Surrogate-model predictions

tetragonal LaOBr(001) on top of cubic KZnF3(110) | ML-r2SCAN+rVV10 | work of separation (WoS) 0.63 J m-2
cubic TaC(100) on top of cubic CdTe(111)B | ML-r2SCAN+rVV10 (remark: this method failed a lab check: work of separation) | work of separation (WoS) 0.71 J m-2
cubic Ir(110) on top of δ-UO3(100) | ML-r2SCAN+rVV10 (remark: this method failed a lab check: work of separation) | work of separation (WoS) 1.41 J m-2
P-3m1 CaZn2As2(10-11) on R-3m RbLaO2(0001) | ML-r2SCAN+rVV10 | work of separation (WoS) 0.23 J m-2
P6/mmm TiB2(0001) on I-42d AgGaSe2(103) | ML-r2SCAN+rVV10 (remark: this method failed a lab check: work of separation) | work of separation (WoS) 3.33 J m-2
Be(0001) on a Hf-terminated orthorhombic perovskite-structured SrHfO3(010) substrate | ML-r2SCAN+rVV10 (remark: this method failed a lab check: a work of adhesion's change between two substrates) | interfacial cleavage energy 1.17 J m-2
cubic PtSn2(111) on top of cubic HfRu(111) | ML-r2SCAN+rVV10 | work of separation (WoS) 3.78 J m-2
tetragonal TaMoN(001) on top of tetragonal TaTe4(100) | ML-r2SCAN+rVV10 | work of separation (WoS) 1.01 J m-2
hexagonal Cd(10-11) on top of tetragonal ZrAl3(001) | ML-r2SCAN+rVV10 | work of separation (WoS) 1.89 J m-2
orthorhombic YGe3(001) on top of hexagonal BaAg5(10-10) | ML-r2SCAN+rVV10 | work of separation (WoS) 1.56 J m-2
trigonal Zr5Te6(10-11) on top of bcc Na(110) | ML-r2SCAN+rVV10 | work of separation (WoS) 0.75 J m-2
Al(111) on Na2O(110) (antifluorite structure) | ML-r2SCAN+rVV10 (remark: this method failed a lab check: a work of adhesion's change between two substrates) | interfacial cleavage energy 1.41 J m-2
hexagonal Ru(10-11) on top of tetragonal NbP(101) | ML-r2SCAN+rVV10 | work of separation (WoS) 4.88 J m-2
P4/mbm V3B2(110) on P-6m2 WN(10-10) | ML-r2SCAN+rVV10 | work of separation (WoS) 4.48 J m-2
B2 HoRh(110) on top of rhombohedral Ba3Nb2O8(01-12) | ML-r2SCAN+rVV10 (remark: this method failed a lab check: work of separation) | work of separation (WoS) 1.23 J m-2
rhombohedral RbLaSe2(10-14) on top of orthorhombic GeF2(011) | ML-r2SCAN+rVV10 | work of separation (WoS) 0.59 J m-2
Pmn21 Cu2HgSiS4(110) on I41/amd TbVO4(110) | ML-r2SCAN+rVV10 | work of separation (WoS) 0.52 J m-2
fcc Co(100) on top of orthorhombic Ba2PdF6(100) | ML-r2SCAN+rVV10 (remark: this method failed a lab check: work of separation) | work of separation (WoS) 0.73 J m-2
cubic YZn(111) on top of trigonal Sb2Te(0001) | ML-r2SCAN+rVV10 | work of separation (WoS) 2.61 J m-2
cubic LaSe(100) on top of tetragonal YB4(001) | ML-r2SCAN+rVV10 | work of separation (WoS) 2.44 J m-2
Be(0001) on a Si-terminated 312 MAX-structured Ti3SiC2(0001) substrate | ML-r2SCAN+rVV10 (remark: this method has passed no lab check, and failed one on pairs that react) | interfacial cleavage energy 2.56 J m-2
hexagonal BN(0001) on top of trigonal La2O3(0001) | ML-r2SCAN+rVV10 | work of separation (WoS) 0.43 J m-2
hexagonal Zr5Al3C(10-10) on top of cubic PbTe(110) | ML-r2SCAN+rVV10 (remark: this method failed a lab check: work of separation) | work of separation (WoS) 1.45 J m-2
cubic Si(111) on top of cubic Li2S(111) | ML-r2SCAN+rVV10 | work of separation (WoS) 0.5 J m-2
P4/mbm Hf3Si2(100) on Pm-3m ScAl3(100) | ML-r2SCAN+rVV10 | work of separation (WoS) 3.06 J m-2
monoclinic Nb2Se(001) on top of monoclinic MgWO4(110) | ML-r2SCAN+rVV10 (remark: this method failed a lab check: work of separation) | work of separation (WoS) 0.78 J m-2
orthorhombic Nb2B3(111) on top of trigonal Ni2In3(0001) | ML-r2SCAN+rVV10 | work of separation (WoS) 2.3 J m-2
Pm-3m CoGa(110) on Pm-3m TaIr3(111) | ML-r2SCAN+rVV10 | work of separation (WoS) 4.11 J m-2
cubic RhSi(100) on top of fcc Au(100) | ML-r2SCAN+rVV10 | work of separation (WoS) 2.44 J m-2
cubic HfC(100) on top of cubic SrMg(111) | ML-r2SCAN+rVV10 | work of separation (WoS) 1.61 J m-2
orthorhombic HfSi(210) on top of monoclinic YTaO4(001) | ML-r2SCAN+rVV10 (remark: this method failed a lab check: work of separation) | work of separation (WoS) 1.67 J m-2
cubic Ni3Ge(100) on top of tetragonal Ta2B(001) | ML-r2SCAN+rVV10 | work of separation (WoS) 6.08 J m-2